{"formula": "Ta2Se9", "sg": "C2/c", "case": "at 300 K", "xc": "ML-r2SCAN+rVV10", "specific-heat-weighted anharmonic phonon linewidth in percent of frequency": 1.83}
{"formula": "CsNaO", "sg": "P4/nmm", "case": "300 K", "xc": "ML-DFT-r2SCAN", "specific-heat-weighted anharmonic phonon linewidth in percent of frequency": 5.79}
{"formula": "Lu6MgZn2S12", "sg": "Fd-3m", "case": "at 300 K", "xc": "ML-DFT-r2SCAN", "specific-heat-weighted anharmonic phonon linewidth in percent of frequency": 1.85}
{"formula": "Sr2GeTe2S2", "sg": "Ama2", "case": "300 K", "xc": "ML-r2SCAN+rVV10", "specific-heat-weighted anharmonic phonon linewidth in percent of frequency": 3.04}
{"formula": "BaCd(PbO3)2", "sg": "P21/m", "case": "300 K", "xc": "ML-DFT-r2SCAN", "specific-heat-weighted anharmonic phonon linewidth in percent of frequency": 4.67}
{"formula": "K4Mg6CN6", "sg": "P-1", "case": "300 K", "xc": "ML-DFT-r2SCAN", "specific-heat-weighted anharmonic phonon linewidth in percent of frequency": 3.09}
{"formula": "ZnPt(CN)6", "sg": "Fm-3m", "case": "at 300 K", "xc": "ML-DFT-r2SCAN", "specific-heat-weighted anharmonic phonon linewidth in percent of frequency": 6.35}
{"formula": "Ti2O(PO4)2", "sg": "C2/m", "case": "300 K", "xc": "ML-DFT-r2SCAN", "specific-heat-weighted anharmonic phonon linewidth in percent of frequency": 2.11}